Learned estimates of DFT results for materials that may not exist (not calculations)

1. N2SnTi (space group R-3m): ML-HSE06 hybrid DFT estimated band gap 0.00 eV
2. BaGe2P2 (space group P42mc), As on P's site: ML-DD-RSH-CAM (remark: further charges may be stable) transition level above valence band (+1/0) 0.01 eV